Values estimated by a neural network for possibly hypothetical materials (not first-principles results)

Calculations on Mo vacancy migration in orthorhombic MgZrMo3O12 (magnesium zirconium molybdenum oxide) (Pna2_1, No. 33) (ion charge: 2, path: the easiest) with ML-r2SCAN on a learned potential's paths yield a migration energy of 2.09 eV.
With ML-r2SCAN on a learned potential's paths, we obtain for O migration by the vacancy mechanism in Ca3FeO6 (R-3) (path: the easiest) a migration energy of 0.91 eV.
Calculations on S migration by the vacancy mechanism in SnS (P4/nmm) (path: the easiest) with ML-r2SCAN+rVV10 on a learned potential's paths yield a migration energy of 0.75 eV.
Calculations on Sr vacancy migration in monoclinic intermetallic Sr8PdGa2 (C2/m, No. 12) (path: the easiest) with ML-r2SCAN+rVV10 on a learned potential's paths yield a migration energy of 0.37 eV.
With ML-r2SCAN on a learned potential's paths, we obtain for Ti vacancy migration in hexagonal Ti5Ge3 (titanium germanide) (P6_3/mcm, No. 193) (path: the easiest) a migration energy of 1.62 eV.
Calculations on Mg migration by the vacancy mechanism in Mg2CdSe3 (Fdd2) (charge: 2, path: the easiest) with ML-r2SCAN on a learned potential's paths yield a migration energy of 0.78 eV.
Calculations on diffusion of interstitial Ba in trigonal BaBi2O6 (barium bismuth oxide) (P-31m, No. 162) (ion charge: 2, path: the easiest) with ML-HSE06 on a learned potential's paths yield a migration energy of 0.85 eV.
With ML-HSE06 on a learned potential's paths, we obtain for S vacancy migration in cubic SrAgAsS3 (P2_13, No. 198) (ion charge: -2, path: the easiest) a migration energy of 0.51 eV.
With ML-HSE06 on a learned potential's paths, we obtain for Ca migration by the vacancy mechanism in CaSb2O4 (Pbcm) (charge: 2, path: the easiest) a migration energy of 1.13 eV.
Calculations on In migration by the vacancy mechanism in TlInO2 (Ima2) (charge: 2, path: the easiest) with ML-r2SCAN on a learned potential's paths yield a migration energy of 1.38 eV.
With ML-r2SCAN+U on a learned potential's paths, we obtain for O migration by the vacancy mechanism in FeMoO4 (P2/c) (charge: -2, path: the easiest) a migration energy of 0.84 eV.
Calculations on Sr migration by the vacancy mechanism in SrNiF4 (Cmc21) (charge: 2, path: the easiest) with ML-HSE06 on a learned potential's paths yield a migration energy of 1.53 eV.
Calculations on N vacancy migration in cubic CsAl28Sb21N8 (P-43m, No. 215) (path: the easiest) with ML-r2SCAN on a learned potential's paths yield a migration energy of 2.74 eV.
Calculations on B migration by the interstitial mechanism in Ni5B2 (C2/c) (path: the easiest) with ML-r2SCAN on a learned potential's paths yield a migration energy of 1.18 eV.
With ML-r2SCAN on a learned potential's paths, we obtain for diffusion of interstitial Si in orthorhombic RuSi2 (ruthenium silicide) (Cmcm, No. 63) (path: the easiest) a migration energy of 0.77 eV.
With ML-r2SCAN on a learned potential's paths, we obtain for W vacancy migration in triclinic Y36CrW5O72 (yttrium chromium tungsten oxide) (P-1, No. 2) (ion charge: 1, path: the easiest) a migration energy of 2.97 eV.
With ML-r2SCAN on a learned potential's paths, we obtain for Ce vacancy migration in monoclinic Cs3La2CeTe6 (cesium lanthanum cerium telluride) (C2/m, No. 12) (ion charge: 1, path: the easiest) a migration energy of 2.09 eV.
Calculations on As migration by the interstitial mechanism in ZrCoAs (Pnma) (path: the easiest) with ML-r2SCAN on a learned potential's paths yield a migration energy of 1.18 eV.
Calculations on diffusion of interstitial S in rhombohedral K3Sc3TiS8 (potassium scandium titanium sulfide) (R-3m, No. 166) (path: the easiest) with ML-r2SCAN on a learned potential's paths yield a migration energy of 0.65 eV.
With ML-r2SCAN+U on a learned potential's paths, we obtain for Ca vacancy migration in triclinic CaW2O6 (calcium tungsten oxide) (P1, No. 1) (ion charge: 1, path: the easiest) a migration energy of 2.78 eV.
Calculations on S migration by the vacancy mechanism in CaS (F-43m) (charge: -2, path: the easiest) with ML-HSE06 on a learned potential's paths yield a migration energy of 1.00 eV.
Calculations on Sr vacancy migration in monoclinic Sr2TlPtIO8 (C2/c, No. 15) (ion charge: 2, path: the easiest) with ML-r2SCAN on a learned potential's paths yield a migration energy of 1.59 eV.
With ML-r2SCAN on a learned potential's paths, we obtain for Ac vacancy migration in hexagonal Ac14Y2S21O3 (P6_3/mmc, No. 194) (ion charge: 3, path: the easiest) a migration energy of 1.80 eV.
With ML-r2SCAN+rVV10 on a learned potential's paths, we obtain for Se migration by the vacancy mechanism in Sc7Rh2Se2 (Imm2) (path: the easiest) a migration energy of 2.05 eV.